formula  space group  case  method  remark  result
orthorhombic MgGe3B7Rh  C2221  cadmium in an interstitial position  an ML model of the study of a defect (r²SCAN, against HSE06's band edges)  further charges may be stable  defect formation energy at mid-gap under the most favorable growth conditions 4.4 eV
trigonal Na3LaAs2  P-3m1  -  ML-DFT (r2SCAN)  -  optical dielectric constant 9
cubic copper (Cu)  Fm-3m  dilute solid solution of iridium  ML-DFT (r2SCAN)  -  E_sol relative to the pure solute element 0.3 eV
glassy Hf0.86Si0.07Sr0.07O1.93  -  -  ML-DFT (r2SCAN)  a learned potential made the glass  static dielectric constant ε0 17
praseodymium oxysulfide (01-11)/cobalt(II) fluoride (110)  -  -  ML-r²SCAN+rVV10  this method failed a lab check  work of separation per unit area 0.9 J/m^2
glassy Se0.58As0.27Ge0.15  -  -  an ML model of a learned potential  -  density (d) 4.1 g/cm³
InAs  P63mc  interstitial F  an ML model of the study of a defect (r²SCAN+rVV10, against HSE06's band edges)  further charges may be stable  defect formation energy at mid-gap under the most favorable growth conditions 0.9 eV
glassy S0.53W0.36As0.11  -  -  ML-r²SCAN+rVV10  a learned potential made the glass  elastic modulus 67 GPa
amorphous Zn50Ga33Sn17 oxide  -  -  ML-r²SCAN+rVV10  a learned potential made the glass  elastic modulus 107 GPa
triclinic SeSI2Cl2  P1  -  ML-r²SCAN+rVV10  -  hole effective mass mp* 1.8 m_0
glassy In0.76Ga0.14B0.1Ox  -  -  ML-DFT (r2SCAN)  a learned potential made the glass  static dielectric constant ε0 15
hexagonal titanium phosphide (TiP)  P63/mmc  -  ML-r²SCAN+rVV10  -  predicted bandgap 0.0 eV
amorphous Nb0.7Ti0.3O2.35 on GaN  -  -  ML-r²SCAN with hybrid band edges  a learned potential made the glass; this method failed a lab check  ΔEc (Nb0.7Ti0.3O2.35 relative to GaN) 0.7 eV
interface of GaP0.4375As0.5625 with GaP0.875As0.125 grown on GaAs0.1875P0.8125(001)  -  -  ML-HSE06+SOC  this method failed a lab check  barrier height for electrons going from GaAs0.5625P0.4375 to GaAs0.125P0.875 -0.1 eV
rhombohedral Bi3CrTe6  R-3m  -  ML-r²SCAN+rVV10  -  effective mass of electrons 0.8 m_0
orthorhombic Ir4CuB3  Pmmm  neutral copper vacancy, Cu-rich  ML-DFT (r2SCAN)  -  defect formation enthalpy ΔHf 0.6 eV
rhombohedral CaZr(SeO4)3  R3c  -  ML-DFT (r2SCAN)  -  hole effective mass mp* 11 m_0
tetragonal Rh4Co5Zn  P4/mmm  -  ML-DFT (r2SCAN)  -  heat of formation 0.0 eV atom⁻¹
trigonal Ba8La3Nb5O25  P-3m1  -  ML-r²SCANh  -  optical dielectric constant 4.3
trigonal Ba6Li12Ca9Ag8  P-3m1  -  ML-DFT (r2SCAN)  -  plasma frequency ωp 2.3 eV
BaNa2Ge2O5  P21/m  -  ML-DFT (r2SCAN)  -  static dielectric constant ε0 10
(011)-oriented orthorhombic Pd3Pt2Ag3 surface  Immm  -  ML-DFT (r2SCAN)  -  work function φ 4.7 eV
S impurity in HCP Co at T = 800 K  -  -  ML-DFT (r2SCAN)  -  Gibbs free energy of grain boundary segregation -0.9 eV
orthorhombic BaTi3Pb3O13  Cmm2  -  ML-DFT (r2SCAN)  -  optical dielectric constant 6.0